Estimates, from a fitted model

compound | ML-estimated atomic volume [Å³]
Na<sub>2</sub>Lu<sub>2</sub>Ga<sub>2</sub>S<sub>7</sub>: 23
Sr<sub>4</sub>MgB<sub>4</sub>H<sub>6</sub>C<sub>2</sub>O<sub>18</sub>: 10.4
BiSc<sub>0.02</sub>Mn<sub>1.98</sub>O<sub>5</sub>: 11.6
NbCo<sub>2</sub>In: 14.5
KNa<sub>6</sub>H<sub>9</sub>IO<sub>2</sub>: 14.8
hafnium monosulfide (HfS): 17.1
I-4 AlCrAg2Te4: 29
Ca<sub>2</sub>Bi<sub>5</sub>AlO<sub>11</sub>: 15.3
Rb<sub>2</sub>GeSe<sub>3</sub>O<sub>9</sub>: 16.2
RhH<sub>8</sub>O<sub>2</sub>F<sub>5</sub>: 9.0
Au<sub>4</sub>GeP<sub>10</sub> (R3m, no. 160): 18.8
FeSbI<sub>6</sub>: 40
V9Pb12O20F29: 14.3
PrCoS<sub>3</sub>: 18.8
CaGaH<sub>5</sub>: 10.9
Cd3H2TaSeO8: 12.6
NbLi<sub>3</sub>: 17.7
Gd<sub>3</sub>Mg<sub>2</sub>Sb<sub>3</sub>O<sub>14</sub>: 12.2
Nd<sub>3</sub>Mn<sub>2</sub>Ge<sub>6</sub>: 20
Sr<sub>2</sub>W (I4/mmm, no. 139): 39
C2/c HgC2O2F2.95Cl0.05: 14.6
Nd2ZrO5: 14.8
Ba<sub>2</sub>Cl<sub>2</sub>HMnO<sub>9</sub>: 14.6
lithium beryllium phosphate (LiBePO<sub>4</sub>): 9.8